Machine-learning estimates for materials that may not exist.

[ML-r2SCAN+rVV10] K(110) on Nb2O5(100) (B-type pentoxide structure) (remark: this method failed a lab check): work of separation = 1.08 J/m²
[ML-r2SCAN+rVV10] Cu (001) bonded to LaGaO3 (100) (orthorhombic perovskite type) (remark: this method failed a lab check): work of separation = 1.30 J/m²